Estimated by a model fitted to DFT

alpha-quartz SiO$_{2}$, pair made of a Ge-for-Si substitution and a Zn-for-Si substitution by surrogate HSE (remark: shallow levels aren't counted) -> transition level above valence band (-1/-2) 2.82 eV
m-HfO$_{2}$, pair made of an Al-for-Hf substitution and a Mo-for-Hf substitution by ML-predicted HSE (remark: shallow levels aren't counted) -> transition level above valence band (+2/+1) 0.39 eV